Surrogate-model predictions:

* AuZr7 in Fm-3m: ML-r2SCAN estimated bandgap energy 0.00 eV
* NaThIr3Ge3 in P4/nmm, #129, (101) facet: ML-r2SCAN+rVV10 work function Φ 3.74 eV
* La2ScInO6 in P2_1/c, #14, O vacancy: ML-DD-RSH-CAM (remark: further charges may be stable) (1+/0) thermodynamic transition level above the valence band edge 3.84 eV
* Hf2TaGe3O2 in P4/nmm, #129, (110) facet: ML-r2SCAN work function Φ 3.85 eV
* Zr6IrPt2 in I4/m, #87: ML-r2SCAN incompressibility 137 GPa
* MgBeSe2 in I-42d, (110) surface: ML-r2SCAN O adsorption energy (r2SCAN) 0.86 eV
* Ba2CaAl2P4 in C2/m, #12, vanadium atom occupying an Al lattice site, optimal growth conditions for forming the defect: ML-r2SCAN+rVV10 with HSE06 band edges (remark: further charges may be stable) defect formation energy at mid-gap 0.69 eV
* Ti5S2 in C2/c: ML-r2SCAN estimated bandgap energy 0.00 eV
* SbZnAuO4 in Imma, #74: ML-r2SCAN shear elastic modulus 36.4 GPa
* Ca2MnNi2 in C2/m, #12: ML-r2SCAN incompressibility 54 GPa
* SrCa8La3Pt9Au27 in Cm: ML-r2SCAN plasma energy 3.26 eV
* Ti2Fe2AsP3O16 in Imm2, #44, O interstitial, optimal growth conditions for forming the defect: ML-r2SCAN with HSE06 band edges (remark: further charges may be stable) defect formation energy at mid-gap 2.29 eV
* bilayer Nb2AgS4: ML-r2SCAN+rVV10 (remark: this method failed a lab check) work of separation 0.406 J/m²
* GeTaS4 in P3m1: ML-HSE06 estimated bandgap energy 0.00 eV
* amorphous Sb12Ga11Se59Te18: ML-HSE06 (remark: a learned potential made the glass) estimated Eg excluding tail states 1.47 eV
* melt-quenched amorphous Si0.5Te0.39Se0.11: ML-r2SCAN+rVV10 (remark: a learned potential made the glass) formation energy 0.01 eV per atom